Calculated results with some random noise added

cubic Sc2O3 [Ia-3], vacancy of O next to a vacancy of O / approximate HSE06 / neutral complex dissociation energy 0.26 eV